Estimated by a model fitted to DFT

We ran ML-estimated DFT-HSE06 on a Sb atom occupying a Hf lattice site complexed with a P atom occupying an O lattice site (Sb(Hf)–P(O)) in hafnium zirconate [Pc] (compositionally ordered alloy) and found that its pairing energy (positive = bound) for P(O)′ + Sb(Hf)′ ⇌ (P(O)-Sb(Hf))′′ is 0.42 eV.

When a Ni interstitial complexed with a vacancy on the O sublattice (Niᵢ–V(O)) in baddeleyite (zirconium(IV) oxide) is calculated with estimated DFT-HSE06, the pairing energy (positive = bound) for EF = Ev + Eg/2 is 0.35 eV.

We ran surrogate DFT-HSE06 on a vanadium atom occupying a C lattice site complexed with a C-on-Si antisite in 3C-carborundum [F4̄3m] and found that its pairing energy (positive = bound) for EF = Ev + Eg/2 is 1.68 eV.

When a Co interstitial complexed with a Hf atom occupying a La lattice site (Coᵢ–Hf(La)) in hexagonal lanthanum sesquioxide [P3̄m1] is calculated with surrogate DFT-HSE06, the pairing energy (positive = bound) for Hf(La)• + Coᵢ•• ⇌ (Hf(La)-Coᵢ)••• is 0.17 eV.